Properties predicted by machine learning for real and hypothetical materials.

With ML-r2SCAN, we obtain for ScZr4Zn in P4/mmm a formation energy of -0.07 eV per atom.
With ML-HSE06, we obtain for La6Ti3P9Ir8Ru4 in P-4m2 an estimated band gap of 0.00 eV.